Estimates, from a fitted model

For each compound: ML-estimated total thermal conductivity [W/(m K)]; ML-estimated Debye temperature θ_D [K]; ML-estimated volume per atom [Å³/atom]; ML-estimated Young's modulus [gigapascals]; ML-estimated bulk modulus K [gigapascals]
BaO4Ti, 1.93 350 14.5 90 78
BiCrNiO, 5.8 190 15.7 72 80
FeH6BrO4, 3.04 320 10.8 34.6 28
Ag2Cl3Cs, 0.194 120 29 14.8 16
Cs2Ag10PtSe6S2, 0.200 150 24 32.6 39
ClH2OSi, 2.39 220 17.0 13.4 7.9
Co2.84Mg0.16O4, 10.5 550 9.3 212 220
Al2Ca3P4, 3.19 410 22 93 61